Rough figures, taken from calculations and perturbed at random.

The Ev(MoTeSe) - Ev(PdS₂) for the PdS₂/MoTeSe vdW heterojunction (remark: this method failed a lab check: barrier for holes), according to approximate r2SCAN+rVV10 with HSE06 band edges, is 0.42 eV.
With exchange and correlation described by approximate r2SCAN, the E_bind of the vacancy-impurity complex (attractive if > 0) for vacancy-assisted diffusion of substitutional platinum on iridium sites in Ir is 0.1 eV.
Q: What is the approximate r2SCAN three-dimensional migration energy for Ar migration by the interstitial mechanism in BeO (P63mc, wurtzite, charge 0)? A: 1.55 eV.
Applied to Gaᵢ diffusion in fluorite-type CaF₂ (charge state +3) (remark: r2SCAN's barrier changed by -0.60 eV from the smaller supercell to the larger, so it may not be converged in the cell's size), approximate HSE06 gives the three-dimensional migration energy as 1.63 eV.
Note that the approximate r2SCAN relative energy when substituting for In in the first InP atomic layer (main interface site = 0) for the Al-on-Ga or Al-on-In substitutional defect at the interface of In₀.₅Ga₀.₅As on (001) InP (impurity sheet density 1.43×10¹⁴ cm⁻²) is 0.07 eV.
Approximate HSE06 puts the metastable ε(-/0) − Ev for the (Fᵢ + Fᵢ) complex in InGaZnO₄ (indium gallium zinc oxide) (P2/m, compositionally ordered alloy) at about 2.20 eV.
The approximate r2SCAN (Ansatz, relaxing) number for the segregation energy per defect of a Σ3(112) grain boundary in Mo with a vacancy at the compressed site (2-fold supercell) is -0.15 eV.
In approximate HSE06, the ε(0/+) − Ev associated with Al on Si's site next to Hf on Si's site in α-quartz SiO2 (P3221) (remark: the host may rearrange around Al_Si–Hf_Si(+1)) is about 0.1 eV.
In this work, the separation work for ZrN(100) covered by hexagonal NbN(101̄0) at the approximate r2SCAN+rVV10 level is 2.4 J/m².
Based on approximate HSE06+SOC, the Ec(Al₀.₁₈₇₅Ga₀.₈₁₂₅N) - Ec(Al₀.₈₁₂₅Ga₀.₁₈₇₅N) for the AlGaN (Al fraction 0.8125)/AlGaN (Al fraction 0.1875) heterojunction, strained to AlN (0001) is estimated at -0.9 eV.
For Hf on Al's site next to Mg on Al's site in α-Al2O3 (R-3c), the ε(-/0) − Ev at the approximate r2SCAN level of theory is about 6.16 eV.
The approximate HSE06 prediction for the Ec − ε(0/+) of the (Ga_{Si} + Zr_{Si}) complex in quartz (SiO₂) (P3₂21) (remark: the host may rearrange around Ga_Si–Zr_Si(+1)) is 7.5 eV.
Entry for the (Si_{Al} + Te_{As}) complex in AlAs (aluminum arsenide): approximate HSE06 ε(0/2+) − Ev = about 1.3 eV.
